Estimates from a network trained on simulations (not first-principles results).

Ca4Si3Ge [R32] / ML-r2SCAN / stiffness matrix element C11: 109 GPa
ScFe2Sb2Pd17 [I4_1md] / ML-r2SCAN / stiffness matrix element C11: 225 GPa
BAuSn [P6_3/mmc] / ML-r2SCAN / stiffness matrix element C11: 181 GPa
intermetallic MoCoNi6 [P-42m] / ML-r2SCAN / stiffness matrix element C11: 326 GPa
silver manganese indium telluride AgMnInTe3 [Cm] / ML-r²SCAN+rVV10 / stiffness matrix element C11: 64 GPa
Na2Rb2CO4 [P2_1/c] / ML-r2SCAN / stiffness matrix element C11: 67 GPa
As5TiPd4 [P4/mmm] / ML-r2SCAN / stiffness matrix element C11: 174 GPa
intermetallic Y12Zn6Sn [Im-3] / ML-r2SCAN / stiffness matrix element C11: 95 GPa
intermetallic AlPtAgZn [F-43m] / ML-r2SCAN / stiffness matrix element C11: 168 GPa
K3Hf3Be2Ag3Te9Se2 [Cmcm] / ML-r2SCAN / stiffness matrix element C11: 59 GPa
ordered Ba1.5Sr0.5SiO4 [P-3m1] / ML-r2SCAN / stiffness matrix element C11: 138 GPa
CuMgSe2O8 [P2_1/c] / ML-r2SCAN / stiffness matrix element C11: 116 GPa
CuMgGeCO6 [P6_3mc] / ML-r²SCAN+U / stiffness matrix element C11: 293 GPa
MnO(OH)·H2O [P1] / ML-r²SCAN+U+rVV10 / stiffness matrix element C11: 137 GPa
PbMnBeCuSe4 [I-4] / ML-r²SCAN+rVV10 / stiffness matrix element C11: 77 GPa
Sr6Ca5Bi [Cmmm] / ML-r2SCAN / stiffness matrix element C11: 35 GPa
terbium gold manganese arsenide Tb2AuMn6As4 [R-3m] / ML-r2SCAN / stiffness matrix element C11: 140 GPa
Al14Ti6Mg3LaPo8 [R-3m] / ML-r2SCAN / stiffness matrix element C11: 125 GPa
gallium titanium sulfide GaTi2S4 [C2/m] / ML-r²SCAN+rVV10 / stiffness matrix element C11: 93 GPa
tungsten gallium germanide W6GaGe [Pm-3] / ML-r2SCAN / stiffness matrix element C11: 540 GPa
CoIrS3 [P21/m] / ML-r²SCAN+rVV10 / stiffness matrix element C11: 198 GPa
platinum indium arsenide Pt5InAs [P4/mmm] / ML-r2SCAN / stiffness matrix element C11: 280 GPa
lanthanum nickel silicide LaNi3Si [P4mm] / ML-r2SCAN / stiffness matrix element C11: 183 GPa
Ac2CrB6 [Fm-3m] / ML-r2SCAN / stiffness matrix element C11: 266 GPa